{"compound": "La2MgWO6", "space_group": "P21/c", "method": "ML-PBEsol+U", "high-frequency dielectric constant ε∞": 5.20}
{"compound": "non-crystalline 33.3Al₂O₃·26.7BaO·20TiO₂·20WO₃", "method": "ML-r²SCAN", "remark": "a learned potential made the glass", "εs": 10.9}
{"compound": "V₆Cr₅O", "space_group": "#71", "system": "(101)-oriented surface", "method": "ML-r²SCAN", "work function [eV]": 3.82}
{"compound": "film of ZrNi₃(101̄1) on cubic CdSe(110)", "method": "ML-r²SCAN+rVV10 with HSE06 band edges", "remark": "this method failed a lab check", "Schottky barrier Φn [eV]": -0.27}
{"compound": "Sc₃Pb₂N₂", "space_group": "#166", "method": "ML-r²SCAN+rVV10", "predicted energy band gap [eV]": 0.00}
{"compound": "SiO₂/HfO₂ (amorphous, oxide dipole layer with Gd/Sm = 50/50)", "method": "ML-r²SCAN", "remark": "a learned potential made the glass; this method failed a lab check; the HfO2 is largely crystalline", "Vth shift [V]": -0.475}
{"compound": "half-Heusler GdPdBi", "system": "(110)-oriented surface", "method": "ML-r²SCAN", "surface energy γ [J/m2]": 1.07}
{"compound": "Zr₂Ge₃", "space_group": "#69", "method": "ML-PBEsol", "room-temperature resistivity [micro-ohm cm]": 37.5}
{"compound": "ScZn on AlGaSb2(110)", "method": "ML-r²SCAN", "γ_int [J/m2]": -0.08}
{"compound": "a-Fe₆₃Cr₁₄Si₈P₁₅", "method": "ML-r²SCAN", "remark": "a learned potential made the glass; the modulus is about 15% above a fully relaxed glass's", "Young's modulus (Y) [GPa]": 146}
{"compound": "film of AuCu on BP(110)", "method": "ML-r²SCAN with HSE06 band edges", "remark": "this method failed a lab check", "Schottky barrier Φn [eV]": 1.25}
{"compound": "TaMnNi₁₄", "space_group": "#123", "method": "ML-r²SCAN", "predicted energy band gap [eV]": 0.00}
{"compound": "ZrIrIn₅", "space_group": "#123", "method": "ML-r²SCAN", "predicted energy band gap [eV]": 0.00}
{"compound": "IrTe2 on O-terminated diamond(111)", "method": "ML-r²SCAN with HSE06 band edges", "remark": "this method failed a lab check", "Schottky barrier Φn [eV]": 3.79}
{"compound": "TlCuGa14S16", "space_group": "P-4m2", "system": "(112) surface", "method": "ML-r²SCAN", "VBM depth below vacuum [eV]": 5.48}
{"compound": "FeCoAl₄", "space_group": "#141", "method": "ML-r²SCAN", "predicted energy band gap [eV]": 0.00}